These calculated values have been blurred a little, so none is exact

approximate HSE06 predicts that migration of interstitial iron in La2O3 (P-3m1) (hexagonal, charge +3, unpaired electrons: 5) (remark: The lowest form's or the saddle's largest moves, in the smaller cell and then in HSE06, add up to over 0.8 Å, so HSE06's value is less sure) has a migration barrier (within the (0 0 1) plane) of 0.98 eV. approximate HSE06 predicts that F on O's site next to Zr on Hf's site in monoclinic HfO2 (P21/c) has a binding energy (positive if they attract) (Fermi level at mid-gap) of -0.33 eV. approximate HSE06 predicts that Ga on the Al site paired with a Zr atom occupying an Al site in α-Al2O3 has a ε(+1/-1) − E_V of 6.25 eV. approximate HSE06 gives substitutional sulfur on the phosphorus sublattice next to a selenium atom occupying a phosphorus site in ZB InP a complex binding energy with E_F at the valence band's top of -0.22 eV. approximate r2SCAN predicts that vacancy-mediated Cu diffusion in NiSi2 (Fm-3m) (fluorite-type, on Ni's site, paired with a vacancy of Ni) (remark: In r2SCAN the search met a form with two or more host atoms on other elements' sites, 2.9 eV under the path's top) has a diffusion barrier (in all three dimensions) of 3 eV. approximate HSE06 gives W on the Hf sublattice paired with the Ga-on-Hf substitution at nearest-neighbour distance in Hf0.5Zr0.5O2 in hafnia's polar orthorhombic form, with Hf and Zr in alternate (001) planes (remark: a level of Ga_Hf–W_Hf may be missing) a thermodynamic charge transition level (-1/-2) from the valence band of 4.77 eV. approximate r2SCAN gives Au migration by the interstitial mechanism in WS2 (P63/mmc) (bulk 2H, charge +1) (remark: r2SCAN's barrier changed by -0.10 eV from the smaller supercell to the larger, so it may not be converged in the cell's size) an energy barrier for diffusion (excluding formation) (within the (0 0 1) plane) of 0.23 eV. approximate HSE06 gives Be on B's site next to Si on As's site in cubic BAs (F-43m) a binding energy for E_F pinned at the valence band's top of 0.34 eV. approximate HSE06 gives substitutional Cd on the Ga sublattice paired with a F atom at an interstitial site in wurtzite GaN (P63mc) (remark: Cd_Ga–F_i can rearrange into a lower defect; F_i can rearrange into a lower defect) a binding energy (positive if they attract) (between neutral defects) of 1 eV. approximate HSE06 gives the tin vacancy beside a missing tin atom in α-SnO (P4/nmm) (remark: the host may rearrange around v_Sn–v_Sn(-2)) a binding energy (positive if they attract) (v_Sn(-2) + v_Sn(-2) + 2 h⁺ → v_Sn–v_Sn(-2)) of -0.15 eV. approximate HSE06 gives Hf on In's site next to interstitial F in bixbyite In2O3 (remark: Hf_In–F_i can rearrange into a lower defect) an energy of the +1/0 transition below the conduction band bottom of 1.42 eV. approximate HSE06 predicts that Mg on Zn's site next to N on O's site in InGaZnO4 (P2/m) (an ordered alloy) (remark: Mg_Zn–N_O(+4) has rearranged away from the named sites; Mg_Zn–N_O(+4) may not be converged) has a ε(+4/0) − E_V of 0.79 eV.